Nb2AlGaO8 (C2), (001) surface by an ML model of the study of adsorption in HSE06+D4 (starting from r2SCAN's structures) → HSE06+D4 adsorption energy of hydrogen 0.06 eV
Li2HgSiS3Se (Pna21) by ML-DFT-r2SCAN → predicted band gap 2.46 eV
Au₄Ir₂Zr₃ (C2/m, #12) by ML-DFT-r2SCAN → B_0 174 GPa
InSn₅Se (P4/mmm, #123), Se diffusing interstitially, path: the easiest by ML-r2SCAN on a learned potential's paths → migration barrier 0.43 eV
amorphous As23Sb12In42S23 by ML-r2SCAN with HSE06's shift (remark: a learned potential made the glass; this method failed a lab check) → predicted Tauc bandgap E_g 0.49 eV
amorphous Y0.9Nb0.1O1.6 on monolayer MoS2 by ML-r2SCAN with hybrid band edges (remark: a learned potential made the glass; this method failed a lab check) → conduction band lineup (insulator measured from the semiconductor) 3.26 eV
K4Co4SeS7 (P-1) by ML-DFT-r2SCAN → m_h 5.7 m₀
CrSiF₆ (P1̄, #2), (010)-oriented surface, from the bulk band edges by ML-DFT-HSE06 → E_vac − E_VBM 7.19 eV